Surrogate-model predictions

| Crystal | Space group | System | Method | Remark | Result |
|---|---|---|---|---|---|
| C | Fd-3m | nearest-neighbour pair of Te at a site normally held by C and a single Ge atom replacing C | ML-predicted HSE06 | shallow levels aren't counted | transition level for +1/0 relative to the VBM 3.18 eV |
| β-Ga2O3 | - | Fe on Ga's site next to Si on Ga's site | ML-predicted HSE06 | shallow levels aren't counted | +2/+1 ionization level above the VBM 0.39 eV |
| 4H-SiC | - | complex formed by Lu on the Si site and vanadium on the Si site | ML-predicted HSE06 hybrid DFT | shallow levels aren't counted | (+/0) charge transition level above the VBM 0.37 eV |
| m-HfO2 | - | complex of the Si_O substitutional defect and a single N atom replacing O at nearest-neighbour separation | surrogate HSE06 | shallow levels aren't counted | -1/-3 level relative to the VBM 4.07 eV |
| low quartz (SiO2) | - | Ag at a site normally held by Si and a single Nb atom replacing Si on neighbouring sites | surrogate HSE06 | shallow levels aren't counted | transition level above valence band (+1/0) 0.87 eV |
| bulk 2H-MoS2 | - | nearest-neighbor pair of a missing Mo atom and a Ge_Mo substitution | estimated HSE06 | shallow levels aren't counted | -2/-3 level, VBM-referenced 1.23 eV |
| monoclinic ZrO2 | - | Ta_Zr-Ti_Zr complex | ML-estimated HSE06 | shallow levels aren't counted | thermodynamic charge transition level (+1/0) from the valence band 3.51 eV |
| wurtzite AlN | P63mc | complex of one Lu atom in place of a host Al atom and one Li atom in place of a host Al atom at nearest-neighbour separation | estimated HSE06 | shallow levels aren't counted | ε(-1/-2) above the valence band maximum 1.87 eV |
| α-Al2O3 | - | extra Be atom between lattice sites and a single Fe atom replacing Al on neighbouring sites | ML-estimated HSE06 | shallow levels aren't counted | transition level above valence band (+1/0) 6.05 eV |
| hafnon, HfSiO4 | - | complex of the W_Si substitutional defect and P occupying one Hf site at nearest-neighbour separation | ML-predicted HSE06 | shallow levels aren't counted | -3/-4 level relative to the VBM 6.8 eV |
| silicon | - | F_i-Li_i complex | surrogate HSE06 | shallow levels aren't counted | ε(+2/0) − E_V 0.29 eV |
| wurtzite GaN | P63mc | interstitial H in the first coordination shell of the Lu_Ga substitutional defect | ML-HSE06 | shallow levels aren't counted | ε(+1/-1) referenced to the valence band edge 2.8 eV |